Machine-learning estimates, not calculations

- Ni₃S₂(101̄1) on a FeCo(110) substrate: ML-estimated r2SCAN+rVV10 work of separation 2.8 J/m²